formula  space group  functional  compressional wave velocity [km s⁻¹]
In$_{5}$MgCa$_{2}$  I4/mmm, tetragonal  ML-DFT-r2SCAN  3.8
Pt$_{4}$Sr$_{3}$Si$_{2}$  C2/m, monoclinic  ML-DFT-r2SCAN  3.6
Ca$_{4}$Sr$_{3}$La$_{2}$  Cmm2, orthorhombic  ML-DFT-r2SCAN  3.2
C8H6N2O4  C2221  ML-r2SCAN+rVV10  3.8
RbClO$_{4}$  I4$_{1}$/a, tetragonal  ML-DFT-r2SCAN  3.2
BiCaIr$_{2}$C  P4/mmm, tetragonal  ML-r2SCAN+rVV10  4.1
Ga$_{3}$AuLa$_{3}$  Imm2, orthorhombic  ML-DFT-r2SCAN  3.5
C$_{14}$H$_{8}$PdF$_{4}$N$_{4}$O$_{4}$  P$\bar{1}$, triclinic  ML-r2SCAN+rVV10  3.6
KRaEuWO6  P-1  ML-DFT-r2SCAN  4.9
As$_{6}$Ir$_{7}$Al$_{16}$  Fm$\bar{3}$m, cubic  ML-DFT-r2SCAN  5.4
Ni2Co4AlGe  R-3m  ML-DFT-r2SCAN  6.2
Sn$_{2}$Ag$_{4}$La$_{3}$  C2/m, monoclinic  ML-DFT-r2SCAN  3.7
Ni$_{2}$Nb$_{5}$B$_{5}$  Cmcm, orthorhombic  ML-DFT-r2SCAN  8.1
Zn$_{10}$CaLa  Pmmm, orthorhombic  ML-DFT-r2SCAN  4.5
Co$_{3}$FeLi$_{4}$Ba$_{3}$F$_{21}$  P312, trigonal  ML-DFT-r2SCAN  4.6
HfH$_{4}$LiN$_{3}$  P2$_{1}$/c, monoclinic  ML-r2SCAN+rVV10  4.3